O$_3$Sr$_2$Zn(01$\bar{1}$2) surface (space group P$\bar{3}$m1) by ML-r2SCAN+rVV10 => ionisation energy 3.85 eV
F$_6$KPuRb(10$\bar{1}$0) surface (space group P$\bar{3}$1c) by ML-r2SCAN+U+rVV10 => ionisation energy 5.58 eV
AsBeInTe(010) surface (space group Pmn2$_1$) by ML-r2SCAN+rVV10 => ionisation energy 5.16 eV
Cl$_6$MoW$_2$(100) surface (space group Cmce) by ML-r2SCAN+rVV10 => ionisation energy 6.78 eV
Al$_2$CaF$_8$(021) surface (space group C2/m) by ML-r²SCAN => ionisation energy 9.59 eV
CsGeNO(110) surface (space group Ima2) by ML-r²SCAN => ionisation energy 2.75 eV
La2RhIrO6 (space group P1), (-111) surface by ML-PBEsol => ionisation energy 4.11 eV
Ge$_3$Os$_2$(112) surface (space group P$\bar{4}$c2) by ML-r²SCAN => ionisation energy 4.84 eV
thallium silver gold telluride (TlAg2AuTe2) (space group C2/m), (001) face by ML-r2SCAN+rVV10 => ionisation energy 4.24 eV
Ag$_4$O$_{32}$SbSc$_3$Se$_8$(001) surface (space group C2/m) by ML-r²SCAN => ionisation energy 6.12 eV
Bi$_2$S$_2$Te(100) surface (space group Pnma) by ML-r2SCAN+D4 => ionisation energy 5.47 eV
Cd$_4$CuO$_5$(50$\bar{1}$) surface (space group P2$_1$/m) by ML-r2SCAN+U => ionisation energy 4.96 eV
S$_6$ScTm$_3$(100) surface (space group C2/m) by ML-r2SCAN+rVV10 (remark: 4f levels left out) => ionisation energy 6.02 eV
CdCoNa$_3$O$_8$Pt$_2$(010) surface (space group P$\bar{1}$) by ML-r²SCAN => ionisation energy 3.51 eV
K$_4$O$_4$Ti(110) surface (space group I$\bar{4}$) by ML-r2SCAN+rVV10 => ionisation energy 3.50 eV
Bi6TeO12 (space group P-1), (001) surface by ML-r2SCAN+rVV10 => ionisation energy 5.61 eV
Mg5Se4Te (space group I-4), (120) surface by ML-r2SCAN+rVV10 => ionisation energy 6.22 eV
Ca3TaNbO8 (space group P-1), (100) surface by ML-r2SCAN+U+rVV10 => ionisation energy 6.07 eV
CO$_7$Sr$_4$Zn(12$\bar{1}$) surface (space group P$\bar{1}$) by ML-r²SCAN => ionisation energy 4.10 eV
AlGeSbO6 (space group P42nm), (110) surface by ML-r2SCAN+U => ionisation energy 7.85 eV
CdGaSbTe(010) surface (space group Pca2$_1$) by ML-r2SCAN+rVV10 => ionisation energy 4.91 eV
Ag2PdO3 (space group P212121), (120) surface by ML-r²SCAN => ionisation energy 5.50 eV
Cl$_4$Na$_2$Sr(110) surface (space group Cmc2$_1$) by ML-r2SCAN+U+rVV10 => ionisation energy 7.19 eV
NNaPb(11$\bar{2}$0) surface (space group R3m) by ML-r2SCAN+rVV10 => ionisation energy 3.43 eV